# Output of a DFT surrogate for materials that may not exist (not first-principles results)

Q: What does ML-r2SCAN with HSE06 band edges give for Hf3Rh5 on Ga2AsSb(001) (remark: this method failed a lab check)?
A: The n-type Schottky barrier is 0.1 eV.

Q: What does ML-r2SCAN with HSE06 band edges give for a CuAl/O-terminated diamond (111) Schottky junction (remark: this method failed a lab check)?
A: The n-type Schottky barrier is 3.3 eV.

Task: estimate the ML-r2SCAN with HSE06 band edges result for a cobalt distannide/gallium antimonide (100) Schottky junction (remark: this method failed a lab check).
Answer: n-type Schottky barrier 0.4 eV

Q: What does ML-r2SCAN with HSE06 band edges give for a hafnium trialuminide/H-terminated diamond (111) Schottky junction (remark: this method failed a lab check)?
A: The n-type Schottky barrier is 4.8 eV.